Predictions of a model fitted to DFT for possibly hypothetical materials:

We ran ML-r2SCAN meta-GGA on PbC3O8 (space group P-4m2) and found that its conduction-band effective mass is 0.94 m_e.